Formula & Symmetry & Case & Functional & Surface energy per unit area [J m⁻²] \\
\hline
SrPdF$_{4}$ & I4/mcm, no. 140 & (211) surface plane & ML-DFT-r2SCAN & 0.70 \\
Zr$_{28}$V$_{3}$Cd$_{7}$N$_{23}$ & P6$_{3}$/mmc, no. 194 & (10-12) surface plane & ML-DFT-r2SCAN & 1.90 \\